{"formula": "Ga0.4375In0.5625As/indium phosphide interface, coherently strained to (001)-oriented In0.75Al0.25As", "xc": "ML-HSE06 + SOC", "remark": "this method failed a lab check", "conduction-band offset (InP minus In0.5625Ga0.4375As) [eV]": 0.4}
{"formula": "amorphous SiAlOxNy (Si:Al = 74:26, O:N = 64:36)", "xc": "ML-HSE06 hybrid DFT", "remark": "a learned potential made the glass", "estimated band gap Eg including band-tail states [eV]": 4.7}
{"formula": "CaGaAlS4", "sg": "Ama2", "xc": "ML-r2SCAN meta-GGA", "electronic dielectric permittivity εel (r2SCAN meta-GGA)": 4.8}
{"formula": "barium titanate/Ca0.5Ba0.5HfO3 interface, coherently strained to (001)-oriented PbHfO3", "xc": "an ML model of a dielectric-dependent hybrid + SOC", "remark": "this method failed a lab check", "conduction-band offset (Ba0.5Ca0.5HfO3 minus BaTiO3) [eV]": 2.2}
{"formula": "amorphous ZrHfOxNy (Zr:Hf = 74:26, O:N = 60:40)", "xc": "ML-r2SCAN with HSE06's shift", "remark": "a learned potential made the glass; this method failed a lab check", "estimated E_Tauc [eV]": 3.2}
{"formula": "RuTi2O6", "sg": "P42/mnm", "xc": "ML-r2SCAN meta-GGA", "G [GPa]": 108}
{"formula": "gallium arsenide/Zn0.875Cd0.125Se0.9375Te0.0625 interface, coherently strained to (110)-oriented Zn0.4375Mg0.5625S", "xc": "ML-HSE06 + SOC", "remark": "this method failed a lab check", "valence-band offset (GaAs minus Zn0.875Cd0.125Se0.9375Te0.0625) [eV]": 0.8}
{"formula": "vanadium nitride (100)/manganese bismuth (10-10)", "xc": "ML-r2SCAN+rVV10", "remark": "this method failed a lab check", "work of separation [J/m2]": 0.7}
{"formula": "Hf2GaZn3", "sg": "P-4m2", "xc": "ML-r2SCAN, from the Fermi surface", "average Drude plasma frequency [eV]": 4.1}
{"formula": "Ba3Al4O9", "sg": "Cmcm", "xc": "ML-r2SCAN meta-GGA", "ε∞": 3.0}
{"formula": "Ba3CoCu2Ge3O12", "sg": "P-1", "xc": "ML-r2SCAN+U, with HSE06's ε∞", "static dielectric constant ε0": 10}
{"formula": "Hf3CN2", "sg": "Immm", "xc": "ML-r2SCAN meta-GGA", "bulk resistivity at room temperature [micro-ohm cm]": 12}
{"formula": "monolayer WSSe (S side down) in contact with aluminum(110)", "xc": "ML-r2SCAN+rVV10 with HSE06 band edges", "remark": "this method failed a lab check", "Ec − EF at the interface [eV]": 0.3}
{"formula": "Sr7Zn10", "sg": "Cmce", "xc": "ML-r2SCAN, quasi-harmonic to first order", "mean linear thermal expansion coefficient at 300 K from r2SCAN [ppm/K]": 20}
{"formula": "GeCoS3", "sg": "C2/m", "xc": "ML-r2SCAN+rVV10", "bulk modulus [GPa]": 35}
{"formula": "calcium fluoride (111)/Ag3Sn(001)", "xc": "ML-r2SCAN+rVV10", "remark": "this method failed a lab check", "work of separation [J/m2]": 0.4}